Rough figures, taken from calculations and perturbed at random

With approximate r2SCAN, we obtain for Pt on interstitial sites in charge state 0 in HfZrO4 (Pc) (ordered ferroelectric) a migration energy (along [1 0 0]) of 0.9 eV.
Calculations on Ti interstitial in the +4 charge state in monoclinic HfO2 with approximate r2SCAN yield a migration enthalpy (along [1 0 1]) of 2.59 eV.
Calculations on O_i [0] in BN (hexagonal) with approximate HSE06 yield an activation energy for migration (within the (0 0 1) plane) of 0.97 eV.
Calculations on Ca_int, q = +2 in silicon with approximate r2SCAN yield a migration barrier (in all three dimensions) of 1.5 eV.
Calculations on Al interstitial carrying total charge +3 in BAs (zinc-blende) with approximate r2SCAN yield a diffusion barrier (in all three dimensions) of 1.89 eV.
Calculations on substitutional O on the N sublattice diffusing with a N vacancy carrying total charge +2 in β-Si3N4 with approximate r2SCAN (remark: At the highest saddle the closed shell isn't the lowest electronic state) yield a migration barrier (along [0 0 1]) of 5.2 eV.
With approximate r2SCAN, we obtain for interstitial Ru atoms with charge 0 in bulk 2H-WSe2 (unpaired electrons: 2) a migration barrier (within the (0 0 1) plane) of 1.1 eV.
With approximate r2SCAN, we obtain for In_int [+1] in SiC (4H) a migration barrier (within the (0 0 1) plane) of 3.46 eV.
With approximate r2SCAN, we obtain for the interstitial Cl atom in the +1 charge state in AlAs (zinc-blende) an activation energy for migration (in all three dimensions) of 1.13 eV.
Calculations on Pd(i) [0] in ZrO2 (P21/c) (monoclinic) with approximate r2SCAN yield a migration barrier (within the (1 0 0) plane) of 2.77 eV.
Calculations on the interstitial N atom with charge 0 in GaAs (F-43m) (zinc-blende, unpaired electrons: 1) with approximate HSE06 yield a migration barrier (in all three dimensions) of 1.06 eV.
Calculations on the He interstitial in charge state 0 in GaP (zinc-blende) with approximate r2SCAN yield a migration energy (in all three dimensions) of 1.38 eV.
Calculations on Na_int(+1) in TiO2 (P42/mnm) (rutile) with approximate HSE06 yield a rate-limiting migration barrier (along [0 0 1]) of 0.07 eV.
With approximate r2SCAN, we obtain for the +3 state of the Ga interstitial in ZnO (P63mc) (wurtzite) (remark: In r2SCAN a form with the displaced host atom further from the guest, or the host further rearranged, lies up to 0.3 eV below the lowest compact form) a hopping barrier for long-range diffusion (within the (0 0 1) plane) of 1.76 eV.
With approximate r2SCAN, we obtain for Cl_i with charge +1 in zinc-blende ZnSe a long-range migration barrier (in all three dimensions) of 0.52 eV.
With approximate r2SCAN, we obtain for F_O–V_O pair, q = +1 in GeO2 (P3121) (α-quartz) an energy barrier for diffusion (excluding formation) (in all three dimensions) of 3.38 eV.
Calculations on Sn_int in charge state +4 in Al2O3 (θ-phase) with approximate HSE06 (remark: r2SCAN's barrier changed by +0.51 eV from the smaller supercell to the larger, so it may not be converged in the cell's size; In r2SCAN a form with the displaced host atom further from the guest, or the host further rearranged, lies up to 0.4 eV below the lowest compact form; The r2SCAN search in 100 sites also met a path whose top is at only about 1.6 eV) yield a rate-limiting migration barrier (along [0 0 1]) of 2.47 eV.
Calculations on Cu on interstitial sites in the +1 charge state in InP (F-43m) (zinc-blende) with approximate r2SCAN yield a migration barrier (in all three dimensions) of 1.02 eV.
Calculations on Nb_Zr bound to a nearest-neighbour Zr vacancy in rock-salt ZrN with approximate r2SCAN yield an activation energy for migration (in all three dimensions) of 4.63 eV.
Calculations on vacancy-assisted Te on Ge sites (with V_Ge) in charge state -2 in Ge (Fd-3m) (diamond-cubic) with approximate r2SCAN yield a migration energy (in all three dimensions) of 1.13 eV.
With approximate HSE06, we obtain for C hopping via vacancies in ZrSiO4 (I41/amd) (zircon-type, on O's site, paired with a vacancy of O, charge -2) a migration barrier (in all three dimensions) of 4.18 eV.
Calculations on vacancy-mediated Sc_Zn (V_Zn partner) in charge state -1 in ZnS (F-43m) (zinc-blende) with approximate r2SCAN yield a diffusion barrier (in all three dimensions) of 1.53 eV.
Calculations on F_O with a neighbouring V_O [+3] in Y2O3 (bixbyite) with approximate r2SCAN (remark: The guest and the vacancy have formal charges of one sign, so they may repel, and be kept together only by the definition) yield a migration barrier (in all three dimensions) of 1.03 eV.
Calculations on Au_Ni–V_Ni pair in orthorhombic NiSi with approximate r2SCAN yield a migration energy (along [0 1 0]) of 2.63 eV.
With approximate r2SCAN, we obtain for Zr migration by the interstitial mechanism in La2O3 (P-3m1) (hexagonal, charge +2, unpaired electrons: 2) a long-range migration barrier (within the (0 0 1) plane) of 1.85 eV.
With approximate r2SCAN, we obtain for O on interstitial sites in charge state 0 in wurtzite AlN a diffusion barrier (in all three dimensions) of 1.86 eV.
Calculations on Br migration by the interstitial mechanism in ZnTe (F-43m) (zinc-blende, charge +1) with approximate r2SCAN (remark: The final single points moved r2SCAN's barrier by -0.15 eV, so it depends on the k-points, or on which electronic state a run finds) yield a migration barrier (in all three dimensions) of 1.12 eV.